Machine-learning estimates, not calculations

bixbyite Sc2O3, P_O substitutional defect in the first coordination shell of the H interstitial / ML-HSE06 / charge-conserving binding energy for P_O(+1) + H_i(+1) → P_O–H_i(+2) 0.58 eV
monoclinic ZrO2, C occupying one Zr site immediately neighbouring a single H interstitial / ML-HSE06 (remark: shallow levels aren't counted) / transition level above valence band (-1/-3) 4.56 eV
cubic CdTe, Cl in place of one Te atom paired with a N_i interstitial / surrogate HSE06 (remark: shallow levels aren't counted) / thermodynamic charge transition level (+1/0) from the valence band 0.17 eV
wurtzite GaN, Cd on Ga's site next to interstitial Cr / estimated HSE06 / binding energy (positive if they attract) (Cd_Ga(-1) + Cr_i(+2) → Cd_Ga–Cr_i(+1)) 1.49 eV
2H-WSe2, Al_W-F_Se pair / ML-HSE06 (remark: shallow levels aren't counted) / energy of the 0/-1 transition below the conduction band bottom 1.37 eV
hexagonal La2O3 (P-3m1), C_O-F_i pair / surrogate HSE06 / binding energy (positive if they attract) (C_O(-2) + F_i(-1) → C_O–F_i(-3)) -0.03 eV
BAs (F-43m), Ca_B–V_B pair, q = -2, zinc-blende / ML-estimated r2SCAN / migration barrier 3.77 eV
BN (P63/mmc), Se hopping via vacancies, hexagonal, on N's site, paired with a vacancy of N, charge -2 / ML-HSE06 / activation energy for migration 5.66 eV
Nb (Im-3m), vacancy-mediated Re diffusion, bcc, on Nb's site, paired with a vacancy of Nb / estimated r2SCAN / diffusion barrier 1.69 eV
Si3N4 (P63/m), Se_N-V_N pair carrying total charge +2, β-phase / estimated r2SCAN / hopping barrier for long-range diffusion 5.11 eV
rhombohedral LaAlO3, Sr on Al's site next to Ti on La's site / estimated HSE06 / binding energy (positive if they attract) (Fermi level at the valence band's top) 0.54 eV
bixbyite In2O3, substitutional Nb on the In site as a nearest neighbour of Cl on the O sublattice / estimated HSE06 / pair binding energy for a Fermi level at the host's own trapped hole's level -0.9 eV
wurtzite ZnO, Fe on Zn moving with a neighbouring V_Zn with charge -1 / ML-predicted r2SCAN / long-range migration barrier 1.11 eV
rutile SnO2, Ca_Sn-F_O complex / ML-predicted HSE06 (remark: shallow levels aren't counted) / 0/-1 charge-state transition energy above the VBM 0.91 eV
HfSiO4 (I41/amd), Ge at a Si site paired with a Ti atom occupying a Hf site / surrogate HSE06 / complex binding energy, Ge_Si(-2) + Ti_Hf(-2) → Ge_Si–Ti_Hf(-4) -0.99 eV
silicon, Co interstitial in the +3 charge state / ML-estimated r2SCAN / activation energy for migration 0.95 eV
2H-MoS2 (P63/mmc), complex of the Mg-on-Mo substitution and the Na-on-Mo substitution at nearest-neighbour separation / estimated HSE06 / binding energy of the pair in charge state 0 1.82 eV
zinc-blende InP, Y at a site normally held by In next to Si occupying one In site / surrogate HSE06 / binding energy (positive if they attract) (Fermi level at the valence band's top) 0.07 eV
3C-SiC, Be on Si's site next to Bi on C's site / ML-predicted HSE06 / binding energy (Fermi level at mid-gap) 2.74 eV
Al2O3, mobile interstitial N in charge state +1, corundum / ML-predicted r2SCAN / migration enthalpy 2.58 eV
litharge-type SnO, Ga substituting for Sn beside a Cd atom occupying a Sn site / ML-predicted HSE06 / stabilization energy of the pair in Cd_Sn(0) + Ga_Sn(-1) → Cd_Sn–Ga_Sn(-1) 0.23 eV
Ga2O3 (C2/m), Co in interstitial configuration [+2], β-phase / ML-estimated HSE06 / energy barrier for diffusion (excluding formation) 0.33 eV
cuprite (Cu2O), Ga_Cu-Hf_Cu complex / ML-HSE06 / charge-conserving binding energy for Ga_Cu(0) + Hf_Cu(+1) → Ga_Cu–Hf_Cu(+1) 0.27 eV
zinc-blende GaAs (F-43m), Ta on the Ga sublattice and an interstitial Na atom side by side / ML-estimated HSE06 / binding energy (positive if they attract) (Ta_Ga(0) + Na_i(+1) → Ta_Ga–Na_i(+1)) 0.22 eV